Estimates for ideal, clean interfaces

estimated r2SCAN+rVV10 run on cubic silver(110) deposited on hexagonal zirconium monotelluride (11-20) finished: work of separation = 1.35 J/m²
estimated r2SCAN+rVV10 run on rhombohedral NaInSe2(10-14) deposited on cubic beryllium selenide (100) finished: work of separation = 0.62 J/m²
estimated r2SCAN+rVV10 run on Fm-3m DyH2(111) on Pa-3 RuTe2(110) (remark: this method failed a lab check: work of separation) finished: work of separation = 1.61 J/m²
estimated r2SCAN+rVV10 run on hexagonal nickel antimonide (10-11) deposited on cubic iron rhodium (111) finished: work of separation = 3.64 J/m²
estimated r2SCAN+rVV10 run on cubic LaMg(110) deposited on tantalum nitride (11-20) [P-62m] finished: work of separation = 3.05 J/m²
estimated r2SCAN+rVV10 run on R-3m NaScO2(10-14) on Fm-3m MgO(100) finished: work of separation = 0.67 J/m²
estimated r2SCAN+rVV10 run on tetragonal niobium phosphide (101) deposited on cubic ZrRu(100) finished: work of separation = 4.39 J/m²
estimated r2SCAN+rVV10 run on hexagonal Zr5Al3C(10-10) deposited on orthorhombic Sr3Sn2O7(100) (remark: this method failed a lab check: work of separation) finished: work of separation = 1.35 J/m²
estimated r2SCAN+rVV10 run on cubic molybdenum(110) deposited on cubic NdMg2(111) finished: work of separation = 2.98 J/m²
estimated r2SCAN+rVV10 run on Fm-3m Co2MnAl(111) on Fm-3m Co2FeAl(111) finished: work of separation = 6.4 J/m²
estimated r2SCAN+rVV10 run on P6/mmm NbB2(0001) on Pnma ZrGe(001) finished: work of separation = 3.96 J/m²
estimated r2SCAN+rVV10 run on cubic potassium telluride (110) deposited on tetragonal InGaAs2(100) [zincblende (110)] finished: work of separation = 0.58 J/m²
estimated r2SCAN+rVV10 run on cubic trimolybdenum silicide (110) deposited on hexagonal ruthenium(0001) finished: work of separation = 4.99 J/m²
estimated r2SCAN+rVV10 run on cubic ScPd3(111) deposited on monoclinic niobium pentoxide (100) (remark: this method failed a lab check: work of separation) finished: work of separation = 1.63 J/m²
estimated r2SCAN+rVV10 run on tetragonal Ta2Se(001) deposited on tetragonal TaRu(110) finished: work of separation = 1.52 J/m²
estimated r2SCAN+rVV10 run on hexagonal Ti2InN(0001) deposited on hexagonal AuSn(0001) finished: work of separation = 3.63 J/m²
estimated r2SCAN+rVV10 run on cubic LuRh2(110) deposited on orthorhombic calcium titanate (100) (remark: this method failed a lab check: work of separation) finished: work of separation = 2.15 J/m²
estimated r2SCAN+rVV10 run on cubic YNi2(111) deposited on monoclinic Cu6Sn5(110) finished: work of separation = 3.03 J/m²
estimated r2SCAN+rVV10 run on P63/mmc MnSb(10-11) on Fm-3m KH(100) (remark: this method failed a lab check: work of separation) finished: work of separation = 0.67 J/m²
estimated r2SCAN+rVV10 run on tetragonal Bi2OS2(001) deposited on tetragonal Si3Ge(210) [diamond structure (310)] finished: work of separation = 0.79 J/m²
estimated r2SCAN+rVV10 run on hexagonal tungsten diboride (10-12) deposited on hexagonal trititanium aluminide (0001) finished: work of separation = 5.08 J/m²
estimated r2SCAN+rVV10 run on hexagonal magnesium telluride (10-10) deposited on cubic silicon(100) finished: work of separation = 0.94 J/m²
estimated r2SCAN+rVV10 run on cubic mercuric fluoride (111) deposited on trigonal magnesium antimonide (10-11) finished: work of separation = 2.28 J/m²
estimated r2SCAN+rVV10 run on monoclinic barium orthotitanate (10-1) deposited on cubic cuprous oxide (110) finished: work of separation = 1.39 J/m²